ML-r²SCAN predicts that amorphous Zr47Ti17Ni36 (remark: a learned potential made the glass; the modulus is about 15% above a fully relaxed glass's) has a Young's modulus of 80 GPa.
ML-r2SCAN+rVV10 predicts that amorphous Si59P41 oxynitride with 27% N (remark: a learned potential made the glass) has a Young's modulus of 94 GPa.
ML-r2SCAN+rVV10 gives non-crystalline In0.49Ti0.26Ge0.25O1.75 (remark: a learned potential made the glass) a Young's modulus of 101 GPa.
ML-r2SCAN+rVV10 gives amorphous Te62Sc30Ti8 oxide (remark: a learned potential made the glass) a Young's modulus of 58 GPa.
ML-r²SCAN gives amorphous Co74Ta21Ge5 (remark: a learned potential made the glass; the modulus is about 15% above a fully relaxed glass's) a Young's modulus of 166 GPa.
ML-r2SCAN+rVV10 predicts that non-crystalline Si0.57Sr0.43O1.57 (remark: a learned potential made the glass) has a Young's modulus of 63 GPa.
ML-r2SCAN+rVV10 gives non-crystalline C0.69Nb0.17H0.14 (density 2.051 g/cm³) (remark: a learned potential made the glass) a Young's modulus of 179 GPa.
ML-r2SCAN+rVV10 gives amorphous Zn64Si33Hf3 oxide (remark: a learned potential made the glass) a Young's modulus of 84 GPa.
ML-r2SCAN+rVV10 predicts that amorphous Hf78Zr22 oxynitride with 5% N (remark: a learned potential made the glass) has a Young's modulus of 151 GPa.
ML-r2SCAN+rVV10 gives non-crystalline Ba0.48Hf0.28Ta0.24O1.64 (remark: a learned potential made the glass) a Young's modulus of 61 GPa.
ML-r²SCAN predicts that non-crystalline Si-B (12 at.% B, balance Si) (remark: a learned potential made the glass; the modulus is about 15% above a fully relaxed glass's) has a Young's modulus of 102 GPa.
ML-r2SCAN+rVV10 predicts that non-crystalline zirconium aluminum hafnium oxynitride (Al/(Zr+Al+Hf) = 0.25, Hf/(Zr+Al+Hf) = 0.11, N/(N+O) = 0.08) (remark: a learned potential made the glass) has a Young's modulus of 147 GPa.
ML-r²SCAN gives a-Zr0.74Ta0.13Si0.07Ti0.06 (remark: a learned potential made the glass; the modulus is about 15% above a fully relaxed glass's) a Young's modulus of 79 GPa.
ML-r2SCAN+rVV10 predicts that amorphous Zr64Al23Ba13 oxynitride with 42% N (remark: a learned potential made the glass) has a Young's modulus of 119 GPa.
ML-r²SCAN predicts that a-Ni0.46B0.35Co0.19 (remark: a learned potential made the glass; the modulus is about 15% above a fully relaxed glass's) has a Young's modulus of 172 GPa.
ML-r2SCAN+rVV10 predicts that non-crystalline Te0.65Mo0.15In0.14Se0.06 (remark: a learned potential made the glass) has a Young's modulus of 26 GPa.